crystal; symmetry; theory; remark; result
β-Al1.25Ga0.75O3/β-Al0.25In0.25Ga1.5O3 on β-Ga2O3(−201); -; an ML model of a dielectric-dependent hybrid with spin–orbit coupling; this method failed a lab check; conduction band discontinuity ΔEc (positive if higher in β-Al₀.₂₅In₀.₂₅Ga₁.₅O₃) -0.92 eV
triclinic O7 Ru1 Y2; P1̄, triclinic; ML-r2SCAN+rVV10; -; formation energy from the elements -2.31 eV per atom
triclinic B2 Fe1 Mn1 O6(101̄); P1̄, triclinic; ML-RPBE; -; adsorption energy of CH₃ calculated with the RPBE functional 0.54 eV
rhombohedral Ba6 Cu1 Ga1 Ir3 Si1; R3m, rhombohedral; ML-r²SCAN; -; formation energy from the elements -0.42 eV per atom
trigonal Hg1 Mg1 O2 Rb1 Se1 Zr2; P3̄, trigonal; ML-r2SCAN+rVV10; -; incompressibility 50.6 GPa
hexagonal Hf(0001)/hexagonal Si₃N₄(0001) interface; -; ML-r2SCAN+rVV10; this method failed a lab check; work of separation per unit area 4.27 J m-2
hexagonal Bi1 C1 F1 O3; P6̄2m, hexagonal; ML-HSE; -; ε∞ 3.83
trigonal Hf1 Pd1 Pt1; P3̄m1, trigonal; ML-r²SCAN; -; electrical resistivity at 300 K 22.8 micro-ohm cm